# Machine-learning estimates for possibly hypothetical materials

We ran ML-DFT-r2SCAN on Ag2O4U (Cmce, #64) and found that its estimated Eg is 1.40 eV.
When CePbRb2S4 (P2/m, #10) is calculated with ML-r2SCAN+rVV10, the estimated Eg is 0.62 eV.
We ran ML-r2SCAN+rVV10 on P63/mmc Ti(10-10) on P-3m1 ZrSe2(0001) (remark: this method failed a lab check) and found that its work of separation is 2.16 J m⁻².
We ran ML-DFT-r2SCAN on HfN4SnZn2 (I-4, #82) and found that its electron band mass is 0.226 m₀.
We ran ML-DFT-r2SCAN on Be2Cs3H9Sr (C2/m, #12) and found that its ΔHf is -0.40 eV/atom.
When Pd in dilute solid solution in body-centered cubic niobium is calculated with ML-DFT-r2SCAN, the solution energy relative to the elemental solute is -0.89 eV.
When amorphous Hf62Fe24Co14 oxynitride with 16% N is calculated with ML-DFT-r2SCAN (remark: a learned potential made the glass), the ε(0) is 19.6.
When the (11-20) face of AgBaCuF6 (P312, #149) is calculated with ML-DFT-r2SCAN, the ionisation energy is 6.62 eV.
When non-crystalline silicon aluminum lanthanum magnesium oxide (Al/(Si+Al+La+Mg) = 0.26, La/(Si+Al+La+Mg) = 0.14, Mg/(Si+Al+La+Mg) = 0.06) is calculated with ML-DFT-r2SCAN (remark: a learned potential made the glass), the estimated band gap including tail states is 4.34 eV.
We ran ML-r2SCAN with HSE06 band edges on C on the S site in IrSSb (Pbca, #61) (under the most favorable growth conditions for the defect) (remark: further charges may be stable) and found that its defect formation enthalpy with the Fermi energy at midgap is 3.78 eV.
We ran ML-HSE06 with spin–orbit coupling on the junction between Al0.5Ga0.5As0.4375P0.5625 and Si0.65625Ge0.34375 grown on Si0.75Ge0.25(001) (remark: this method failed a lab check) and found that its CBM of Si0.65625Ge0.34375 relative to Al0.5Ga0.5As0.4375P0.5625 is -0.17 eV.
We ran ML-DFT-r2SCAN on the (11-1) face of I5IrSn (P21, #4) and found that its ionisation energy is 6.00 eV.